* ZrSnSi4O12 (C2/c, No. 15): ML-r²SCAN static dielectric constant ε0 7.0
* Li3NbS4 (P-43m), interstitial S: ML-r2SCAN+rVV10 with HSE06 band edges (remark: further charges may be stable) (1-/0) level relative to the valence band maximum 3.18 eV